Surrogate-model predictions for possibly hypothetical materials (not simulated directly):

When an Al₀.₇₅In₀.₂₅N/AlN heterostructure, pseudomorphic on AlN(101̄0) is calculated with ML-HSE06 + SOC (remark: this method failed a lab check), the VBM of In₀.₂₅Al₀.₇₅N relative to AlN is 0.67 eV. When amorphous Ge₂₆Se₂₀Sn₁₉Te₃₅ is calculated with ML-r²SCAN+rVV10 (remark: a learned potential made the glass), the material density is 5.49 g/cm3. We ran ML-HSE06 + SOC on a GaSb₀.₈₁₂₅As₀.₁₈₇₅/AlAs heterostructure, pseudomorphic on GaAs(001) (remark: this method failed a lab check) and found that its VBM of GaAs₀.₁₈₇₅Sb₀.₈₁₂₅ relative to AlAs is 1.60 eV. We ran ML-r²SCAN+rVV10 on amorphous Y₀.₄₂Si₀.₄₁Mg₀.₁₇O₁.₆₂ (remark: a learned potential made the glass) and found that its E is 100 GPa. We ran ML-r²SCAN+rVV10 on RbTlS in P1 and found that its effective mass of a hole (m*h) is 1.88 m₀. We ran ML-GW (G₀W₀@HSE06) on SnCa₃O in Pm3̄m and found that its estimated bandgap is 0.53 eV. We ran ML-hybrid DFT (HSE06) on Cs₉LaTe₂Os₂O₁₆ in P4/nnc and found that its electronic dielectric constant is 3.39. We ran ML-DFT (r2SCAN) on VSr₈Ba₂₃O₃₂ in P4/mmm and found that its formation energy from the elements is -2.75 eV/atom.